Surrogate-model predictions

| compound | functional | remark | result |
|---|---|---|---|
| R-3m Ca2PI(10-14) on F-43m ScPtSb(110) | ML-r²SCAN+rVV10 | - | work of separation (WoS) 0.85 J m⁻² |
| Fd-3m ZnAl2S4(110) on Fm-3m Li2S(110) | ML-r²SCAN+rVV10 | - | work of separation (WoS) 0.57 J m⁻² |
| D0a Cu3Al (100) deposited on cubic HfO2 (110) | ML-r²SCAN+rVV10 | this method failed a lab check: work of separation | work of separation (WoS) 1.37 J m⁻² |
| P6/mmm NbAu2(11-20) on Fm-3m SrO(100) | ML-r²SCAN+rVV10 | this method failed a lab check: work of separation | work of separation (WoS) 1.36 J m⁻² |
| rhombohedral LiRhO2 (10-14) deposited on tetragonal ZnF2 (101) | ML-r²SCAN+rVV10 | - | work of separation (WoS) 1.25 J m⁻² |
| hexagonal NbN (10-10) deposited on cubic ThO2 (110) | ML-r²SCAN+rVV10 | this method failed a lab check: work of separation | work of separation (WoS) 0.92 J m⁻² |
| La (001)/Al-terminated V2AlC (0001) (211 MAX type) interface | ML-r²SCAN+rVV10 | this method has passed no lab check, and failed one on pairs that react | interfacial cleavage energy 2.24 J m⁻² |
| Fm-3m YH2(110) on Fd-3m ZrMo2(111) | ML-r²SCAN+rVV10 | - | work of separation (WoS) 2.43 J m⁻² |
| orthorhombic Ti3B4 (001) deposited on hexagonal Ru (0001) | ML-r²SCAN+rVV10 | - | work of separation (WoS) 4.48 J m⁻² |
| P63/mmc Mg(10-11) on I41/amd ScPO4(100) | ML-r²SCAN+rVV10 | this method failed a lab check: work of separation | work of separation (WoS) 0.86 J m⁻² |
| tetragonal Pd4S (100) deposited on tetragonal CsAgO (110) | ML-r²SCAN+rVV10 | this method failed a lab check: work of separation | work of separation (WoS) 1.06 J m⁻² |
| tetragonal Ta3B2 (110) deposited on SiO2 (101) (P41212) | ML-r²SCAN+rVV10 | this method failed a lab check: work of separation | work of separation (WoS) 2.72 J m⁻² |
| Ag (001)/Ti2N (111) (anti-rutile type) interface | ML-r²SCAN+rVV10 | this method has passed no lab check, and failed one on pairs that react | interfacial cleavage energy 2.27 J m⁻² |
| Ru (0001)/ZrSi (210) (FeB type) interface | ML-r²SCAN+rVV10 | this method has passed no lab check, and failed one on pairs that react | interfacial cleavage energy 4.05 J m⁻² |
| L12 ScRh3 (110) deposited on rhombohedral NaHoS2 (10-14) | ML-r²SCAN+rVV10 | this method failed a lab check: work of separation | work of separation (WoS) 1.77 J m⁻² |
| trigonal SiO2 (10-10) deposited on orthorhombic SrCaGe (001) | ML-r²SCAN+rVV10 | - | work of separation (WoS) 2.52 J m⁻² |
| MgCu2-type YNi2 (111) deposited on CsCl-type YAg (111) | ML-r²SCAN+rVV10 | - | work of separation (WoS) 3.27 J m⁻² |
| hexagonal AuSn (0001) deposited on hexagonal MoN (10-11) | ML-r²SCAN+rVV10 | - | work of separation (WoS) 2.08 J m⁻² |
| hexagonal Pt2Ge (10-10) deposited on trigonal GeO2 (10-11) | ML-r²SCAN+rVV10 | this method failed a lab check: work of separation | work of separation (WoS) 1.6 J m⁻² |
| trigonal SrMg2Bi2 (10-11) deposited on tetragonal MnF2 (101) | ML-r²SCAN+rVV10 | - | work of separation (WoS) 0.8 J m⁻² |
| face-centered cubic Pt (100) deposited on trigonal TiTe2 (0001) | ML-r²SCAN+rVV10 | - | work of separation (WoS) 1.75 J m⁻² |
| rhombohedral Bi4Se3 (0001) deposited on body-centered cubic Nb (110) | ML-r²SCAN+rVV10 | - | work of separation (WoS) 2.92 J m⁻² |
| cubic YSe (100) deposited on orthorhombic Y3Ge5 (010) | ML-r²SCAN+rVV10 | - | work of separation (WoS) 1.2 J m⁻² |
| hexagonal Ti (0001) deposited on rhombohedral RbLaSe2 (0001) | ML-r²SCAN+rVV10 | this method failed a lab check: work of separation | work of separation (WoS) 0.3 J m⁻² |
| high-temperature BaSiO3 (001) deposited on cubic SrSe (100) | ML-r²SCAN+rVV10 | - | work of separation (WoS) 0.79 J m⁻² |
| cubic NiAl (110) deposited on face-centered cubic Ac (110) | ML-r²SCAN+rVV10 | - | work of separation (WoS) 2.09 J m⁻² |
| NaCl-type ThP (100) deposited on cubic Ge (100) | ML-r²SCAN+rVV10 | this method failed a lab check: work of separation | work of separation (WoS) 1.72 J m⁻² |
| cubic TaIr3 (110) deposited on cubic LaPt2 (111) | ML-r²SCAN+rVV10 | - | work of separation (WoS) 4.22 J m⁻² |
| P63/mmc Be(0001) on Fm-3m KBr(110) | ML-r²SCAN+rVV10 | this method failed a lab check: work of separation | work of separation (WoS) 0.31 J m⁻² |
| hexagonal Tm (0001) deposited on rhombohedral La4Ti3O12 (01-12) | ML-r²SCAN+rVV10 | this method failed a lab check: work of separation | work of separation (WoS) 2.16 J m⁻² |
| body-centered cubic Nb (110) deposited on tetragonal Sr2TiO4 (110) | ML-r²SCAN+rVV10 | this method failed a lab check: work of separation | work of separation (WoS) 1.7 J m⁻² |
| cubic Rb2TeCl6 (100) deposited on tetragonal RuIn3 (001) | ML-r²SCAN+rVV10 | - | work of separation (WoS) 0.34 J m⁻² |